Surrogate-model predictions

{"formula": "Al3Sc(111) on a TiO2(001) (anatase type) substrate", "xc": "estimated r2SCAN+rVV10", "remark": "this method failed a lab check: a work of adhesion's change between two substrates", "work of separation [J/m²]": 1.57}
{"formula": "Fe(110) on a Fe2P-type Pd2Si(0001) substrate", "xc": "estimated r2SCAN+rVV10", "remark": "this method has passed no lab check, and failed one on pairs that react", "work of separation [J/m²]": 3.45}
{"formula": "La4Ti3O12(10-14) deposited on GdTaO4(001)", "xc": "estimated r2SCAN+rVV10", "work of separation [J/m²]": 1.56}
{"formula": "LaCu2(10-11) deposited on hexagonal NbN(10-12)", "xc": "estimated r2SCAN+rVV10", "work of separation [J/m²]": 3.37}
{"formula": "tetragonal ZrO2(100) deposited on Sr3GeO(001)", "xc": "estimated r2SCAN+rVV10", "work of separation [J/m²]": 1.22}
{"formula": "Ag3AsS4(110) deposited on HgCdO2(100)", "xc": "estimated r2SCAN+rVV10", "work of separation [J/m²]": 0.53}
{"formula": "Cr(110) deposited on Hf5Al3N(10-10)", "xc": "estimated r2SCAN+rVV10", "work of separation [J/m²]": 3.57}
{"formula": "bcc W(100) deposited on TlBr(110)", "xc": "estimated r2SCAN+rVV10", "remark": "this method failed a lab check: work of separation", "work of separation [J/m²]": 1.5}